## film of palladium(001) on zircon-type yttrium phosphate (100)
ML-r2SCAN+rVV10 with HSE06 band edges results
electron barrier: 4.22 eV